Cr₂AlC(0001) (P6₃/mmc) on Sc₂Si₂O₇(110) (C2/m) by ML-r2SCAN+rVV10 with HSE06 band edges (remark: this method failed a lab check) → electron barrier height 1.43 eV